rhombohedral KRbBi10Se16 (R3, #146) was studied in ML-HSE, where its estimated electronic band gap equals 1.20 eV.

Within ML-HSE06+SOC, an In0.9375Al0.0625As0.875Sb0.125/InAlSb (In fraction 0.375) heterostructure on a (110) InAs substrate (remark: this method failed a lab check) is found to have a ΔE_c (second layer relative to the first layer) of 1.18 eV.

the (010) orthorhombic GdB2C surface (Pbam, #55) was studied in ML-r²SCAN, where its work function φ equals 3.30 eV.

amorphous Mo56Al29Hf15 oxide was studied in ML-r²SCAN (remark: a learned potential made the glass), where its static dielectric constant ε_0 equals 10.6.

Within ML-r²SCAN, SiO2/HfO2 (amorphous, dipole layer: Po oxide, cation dose: 10.9×10¹⁴/cm²) (remark: a learned potential made the glass; this method failed a lab check; the HfO2 is largely crystalline) is found to have a shift in threshold voltage of -0.844 V.

Within ML-r²SCAN+rVV10, orthorhombic Ba2InGaS5 (Cmc21, #36) (T = 300 K) is found to have a monoisotopic lattice thermal conductivity of 1.49 W/(m K).

a Nb (110)/RhSi (001) stack was studied in ML-r²SCAN+rVV10 (remark: this method failed a lab check), where its work of separation equals 4.11 J/m².

Sn-site Sb in monoclinic Cu2CdSnTeSe3 (Cm, #8) was studied in ML-r²SCAN+rVV10 with HSE06 band edges (remark: further charges may be stable), where its (-/0) thermodynamic transition level above the valence band edge equals 0.71 eV.

Migration of the O vacancy in triclinic Cu2CoSbO6 (P-1, #2) (ion charge: -2, path: the easiest) was studied in ML-HSE06 on a learned potential's paths, where its E_m equals 0.93 eV.

Within ML-HSE, trigonal LiGaMo2O8 (P-3m1, #164) is found to have an estimated electronic band gap of 5.40 eV.

the tetragonal CaO2 (001)/hexagonal K3P (10-10) interface was studied in ML-r²SCAN+rVV10 with HSE06 band edges, where its ΔE_v (film relative to the substrate) equals -3.04 eV.

Within an ML model of a dielectric-dependent hybrid+SOC, a K0.5Na0.5Ta0.75Nb0.25O3/BaTiO3 heterostructure on a (001) PbTiO3 substrate (remark: this method failed a lab check) is found to have a ΔE_v (first layer relative to the second layer) of -0.43 eV.

Within ML-r²SCAN, La7Bi3O10Cl10 (Pm) is found to have a high-frequency dielectric constant ε_∞ (r2SCAN) of 4.24.

Within ML-r²SCAN, cubic PdAg3Mg8 (Pm-3m, #221) is found to have a ΔE_f of -0.23 eV atom⁻¹.

Within ML-r²SCAN+U, orthorhombic K3V(PO4)2 (Fdd2, #43) is found to have a B_0 of 62 GPa.

Within an ML model of a learned potential, a-Si27Te35Se38 (at.%) is found to have a ρ_mass of 3.79 g/cm3.

the (211) orthorhombic Ca2ZnSb2 surface (Pnma, #62) (from the bulk band edges) was studied in ML-HSE, where its valence band maximum below the vacuum level equals 3.66 eV.

Within ML-BEEF-vdW, on RPBE's structures, the (01-18) rhombohedral Y2CBi surface (R-3m, #166) is found to have a ΔE_ads of O* (DFT, BEEF-vdW) of -1.99 eV.

Within ML-r²SCAN+rVV10, amorphous Zn52Sn23Ga14Ti11 oxide (remark: a learned potential made the glass) is found to have a mass density ρ_m of 5.70 g/cm3.

Al0.75Ga0.25P0.625Sb0.375/In0.1875Al0.8125As0.4375P0.5625 on GaAs(110) was studied in ML-HSE06+SOC (remark: this method failed a lab check), where its ΔE_c (second layer relative to the first layer) equals 0.03 eV.

Within ML-r²SCAN, a ScGa2/AlGaN2 (0001) Schottky contact is found to have an energy per unit interface area of 0.58 J/m².

Within ML-r²SCAN+rVV10, Cs3Rb3Si4Te3Se8 (C2/m) is found to have a hole effective mass of 2.34 m0.

Within ML-r²SCAN+U, trigonal MnSnTeO6 (P321, #150) is found to have a shear modulus G of 67 GPa.

Within ML-r²SCAN+rVV10 on a learned potential's paths, migration of the F vacancy in triclinic BaSbSe2F (P-1, #2) (ion charge: -1, path: the easiest) is found to have an E_m of 0.76 eV.